## Cu4HfSc3 (No. 166)
ML-r2SCAN results
universal anisotropy index: 0.17

## Pr5Zr (No. 65)
ML-r2SCAN results
universal anisotropy index: 1.0

## Ti3V8Ga2Ni21 (Pm-3m)
ML-r2SCAN results
universal anisotropy index: 0.9

## GaPSe2S2 (No. 1)
ML-r2SCAN+rVV10 results
universal anisotropy index: 2.3

## Pt10Ca7 (No. 166)
ML-r2SCAN results
universal anisotropy index: 0.4

## IrLaSi (No. 62)
ML-r2SCAN results
universal anisotropy index: 1.5

## Zn8PdBa3 (No. 166)
ML-r2SCAN results
universal anisotropy index: 2.0

## CrCoBeS4 (No. 74)
ML-r2SCAN results
universal anisotropy index: 0.14

## Mn5Ag (No. 65)
ML-r2SCAN results
universal anisotropy index: 2.1

## Sc5NSe5 (No. 12)
ML-r2SCAN results
universal anisotropy index: 0.28

## VPd14Pt (R-3m)
ML-r2SCAN results
universal anisotropy index: 0.9

## Pt3Te8 (No. 148)
ML-r2SCAN results
universal anisotropy index: 0.9

## FeVW4Se12 (P21/c)
ML-r2SCAN results
universal anisotropy index: 4

## Pd6Y2P3 (No. 189)
ML-r2SCAN results
universal anisotropy index: 0.09

## Sr2Mg3Si5IrPt5 (No. 6)
ML-r2SCAN results
universal anisotropy index: 0.3

## InPd4Mg5 (No. 146)
ML-r2SCAN results
universal anisotropy index: 0.9

## Rh6MoNb (No. 187)
ML-r2SCAN results
universal anisotropy index: 0.11

## ZnCr2TiO6 (R3)
ML-r2SCAN+U results
universal anisotropy index: 0.16

## Na3Hf5Zr3Ge3Au9 (No. 205)
ML-r2SCAN results
universal anisotropy index: 0.22

## CoMg (I41/amd)
ML-r2SCAN results
universal anisotropy index: 2.0

## C12H12N2Se2 (No. 4)
ML-r2SCAN+rVV10 results
universal anisotropy index: 2.6

## CuNb4Ge (No. 124)
ML-r2SCAN results
universal anisotropy index: 0.12

## ordered Ca2Mg0.5Zn0.5Ga (No. 166)
ML-r2SCAN results
universal anisotropy index: 1.6

## Al4PtNi3Sr2 (No. 115)
ML-r2SCAN results
universal anisotropy index: 1.3

## Se12H10Cl2HgTa4O2 (No. 13)
ML-r2SCAN+rVV10 results
universal anisotropy index: 2.0

## Bi2NiZn2Sc2Se4O5 (No. 2)
ML-r2SCAN results
universal anisotropy index: 1.6

## Ge6Sb2Te3Se4S2 (No. 1)
ML-r2SCAN+rVV10 results
universal anisotropy index: 2.3

## ScRbO2 (No. 194)
ML-r2SCAN results
universal anisotropy index: 0.5

## CsH2AsO4 (Fdd2)
ML-r2SCAN results
universal anisotropy index: 1.4

## Cu7Te4 (No. 164)
ML-r2SCAN results
universal anisotropy index: 2.7

## PtRuCoNb (No. 204)
ML-r2SCAN results
universal anisotropy index: 0.5

## Ga2VSc3 (No. 123)
ML-r2SCAN results
universal anisotropy index: 1.6